ML-RPBE gives the (103) orthorhombic CaZr3V3Ni5 surface [Imma] an adsorption energy of N by RPBE of -2.44 eV.